Machine-learning estimates, not calculations

When Fe on Zn's site next to interstitial Mn in InGaZnO4 (space group P2/m) (an ordered alloy) is calculated with ML-predicted HSE06, the binding energy associated with Fe_Zn(0) + Mn_i(+2) → Fe_Zn–Mn_i(+2) is 0.42 eV.

We ran surrogate HSE06 on a Mg_Ga substitution paired with a Re atom occupying a Ga site in monoclinic Ga2O3 and found that its binding energy, neutral complex from neutral partners is 3.29 eV.

When Sc on the In sublattice with the Be_In substitutional defect as its nearest neighbour in bixbyite In2O3 is calculated with ML-HSE06, the neutral-state association energy is 0.18 eV.

When aluminum at a silicon site paired with substitutional niobium on the hafnium sublattice in HfSiO4 (space group I41/amd) is calculated with estimated HSE06, the binding energy (positive if they attract) (Al_Si(-1) + Nb_Hf(+1) → Al_Si–Nb_Hf(0)) is 0.56 eV.

We ran estimated HSE06 on the S_Se-H_i complex in bulk 2H-WSe2 and found that its equilibrium binding energy at the valence band's top is 0.23 eV.

When the nearest-neighbour configuration of one Ga atom in place of a host Zn atom and the Sn-on-Zn substitution in wurtzite ZnO (space group P63mc) is calculated with surrogate HSE06, the fixed-charge binding energy for Ga_Zn(+1) + Sn_Zn(+2) → Ga_Zn–Sn_Zn(+3) is -0.85 eV.

When K on Al's site next to Sr on Al's site in zinc-blende AlAs is calculated with estimated HSE06, the binding energy (positive if they attract) (K_Al(-2) + Sr_Al(-1) → K_Al–Sr_Al(-3)) is -0.42 eV.

When As on Si's site next to interstitial vanadium (V, which isn't a vacancy) in α-quartz SiO2 (space group P3221) is calculated with estimated HSE06, the binding energy (positive if they attract) (between neutral defects) is 3.76 eV.

When S on Ge's site next to vanadium (V, which isn't a vacancy) on Ge's site in diamond-cubic Ge (space group Fd-3m) is calculated with ML-HSE06, the binding energy for (S<sub>Ge</sub>-vanadium<sub>Ge</sub>)<sup>0</sup> formed from S<sub>Ge</sub><sup>+1</sup> + vanadium<sub>Ge</sub><sup>-1</sup> (> 0 is attractive) is 1.24 eV.

When a Mn_Sn substitution next to Te replacing an O atom in rutile SnO2 is calculated with estimated HSE06, the binding energy (positive if they attract) (Fermi level at the valence band's top) is 0.12 eV.

When a Sr_Zr substitution next to a Na atom at an interstitial site in monoclinic ZrO2 is calculated with ML-predicted HSE06, the binding energy (positive if they attract) (Fermi level at the host's own trapped hole's level) is 0 eV.

When the Ag_Ca substitutional defect with one N atom in place of a host F atom as its nearest neighbour in fluorite CaF2 is calculated with ML-estimated HSE06, the defect-pair binding energy for Ag_Ca(0) + N_F(+3) → Ag_Ca–N_F(+3) is 1.29 eV.